Approximate values from a learned model for known or invented materials:

ML-r2SCAN predicts that the (210) face of yttrium scandium germanide (Y2ScGe2) (P4/mbm) has a work function of 3.54 eV.
ML-r2SCAN gives the (012) face of calcium nickel phosphide (CaNi4P3) (Pnma) a work function of 4.15 eV.
ML-r2SCAN gives the (310) face of intermetallic Mo2Rh (Cmcm) a work function of 4.48 eV.
ML-r2SCAN predicts that the (010) face of intermetallic Hf2TiPt3Hg3 (Cmcm) has a work function of 4.35 eV.
ML-r2SCAN+rVV10 gives the (112) face of titanium nickel silicide (TiNiSi) (Pnma) a work function of 4.59 eV.
ML-r2SCAN gives the (111) face of intermetallic CoRuRh2 (Pmmm) a work function of 4.93 eV.
ML-r2SCAN+rVV10 gives the (100) surface of La6Ge2Te3Se (C2/m) a work function of 3.01 eV.
ML-r2SCAN gives the (11-20) face of cadmium iridium oxide (Cd4IrO6) (R-3c) a work function of 4.23 eV.
ML-r2SCAN+rVV10 gives the (001) face of rhodium oxide (Rh2O7) (C2/m) a work function of 6.79 eV.
ML-r2SCAN gives the (100) face of silver titanium vanadium telluride (Ag6TiVTe8) (F-43m) a work function of 5.08 eV.
ML-r2SCAN gives the (001) face of Ta2GaGe2Si (Pmma) a work function of 4.41 eV.
ML-r2SCAN gives the (111) surface of Nb6NiAl (Pm-3) a work function of 3.77 eV.
ML-r2SCAN predicts that the (20-1) face of calcium platinum indium germanide (Ca2Pt2In3Ge) (Cm) has a work function of 3.26 eV.
ML-r2SCAN gives the (0001) face of RbHf2O2B (P6_3/mmc) a work function of 2.28 eV.
ML-r2SCAN predicts that the (10-1) face of actinium sulfide (Ac6S5) (C2/m) has a work function of 2.05 eV.
ML-r2SCAN gives the (001) face of intermetallic Na2Zn3 (Immm) a work function of 2.28 eV.
ML-r2SCAN gives the (10-10) face of intermetallic Hf5InSn3 (P6_3/mcm) a work function of 4.34 eV.
ML-PBEsol gives the (112) face of intermetallic Al2Au (Pnma) a work function of 4.42 eV.
ML-r2SCAN predicts that the (20-21) face of intermetallic TiRu3Al2 (P-3m1) has a work function of 4.31 eV.
ML-r2SCAN+D4 gives the (10-11) surface of Mg (P6/mmm) a work function of 3.78 eV.
ML-r2SCAN predicts that the (100) surface of YIr2O6 (P4bm) has a work function of 5.61 eV.
ML-r2SCAN predicts that the (221) surface of Pt5B (Pmma) has a work function of 5.58 eV.
ML-r2SCAN+rVV10 gives the (001) surface of HfAsS (P4/nmm) a work function of 4.63 eV.
ML-r2SCAN predicts that the (101) face of titanium gold nitride (Ti3AuN) (Cmcm) has a work function of 3.90 eV.